compound; theory; remark; interfacial work of separation [J/m^2]
Os(0001)/cubic C(100) interface; ML-r²SCAN+rVV10; this method failed a lab check; 5.17
WS₂(0001)/LaRu₂(111) interface; ML-r²SCAN+rVV10; this method failed a lab check; 1.22
ScGe(001)/FeAl₃Si₂(100) interface; ML-r²SCAN+rVV10; this method failed a lab check; 2.13
P6422 TaSi2(10-10) on P63/mmc C(0001); ML-r²SCAN+rVV10; this method failed a lab check; 0.72
TiIr₃(111)/Ti₃Al(101̄0) interface; ML-r²SCAN+rVV10; this method failed a lab check; 5.59
Fm-3m Pt(100) on P21/m MoTe2(001); ML-r²SCAN+rVV10; this method failed a lab check; 1.79
KSmS₂(101̄4)/YPd₃(111) interface; ML-r²SCAN+rVV10; this method failed a lab check; 1.42
TiN(100)/Si(110) interface, coincidence cell 2; ML-r²SCAN+rVV10; this method failed a lab check; 1.38
BaSnO₃(100)/Zr₅Te₄(110) interface; ML-r²SCAN+rVV10; this method failed a lab check; 1.78
P4/nmm NdSF(001) on P21/c ZrO2(110); ML-r²SCAN+rVV10; this method failed a lab check; 0.86
NdB₃O₆(101̄)/KZnF₃(100) interface; ML-r²SCAN+rVV10; this method failed a lab check; 0.94
Si₃Ge(112) [diamond structure (110)]/CuGaSe₂(110) interface; ML-r²SCAN+rVV10; this method failed a lab check; 2.00